Machine-learning estimates, not calculations

Fm-3m LiI(100)/Fm-3m NiO(100) by estimated r²SCAN+rVV10 → interface separation energy 0.5 J/m2
Pnma MoGe₂(001)/F-43m SiC(111)B by estimated r²SCAN+rVV10 (remark: this method failed a lab check: work of separation) → interface separation energy 3.23 J/m2